Surrogate-model predictions

Task: estimate the ML-estimated HSE result for a Mn substitutional on Ga adjacent to a La substitutional on Ga in hexagonal GaN (remark: shallow levels aren't counted).
Answer: transition level above valence band (+2/+1) 0.39 eV

Q: What does surrogate HSE give for Nb on Ca's site next to interstitial H in CaF2 (Fm-3m) (remark: shallow levels aren't counted)?
A: The transition level above valence band (+3/+2) is 3.47 eV.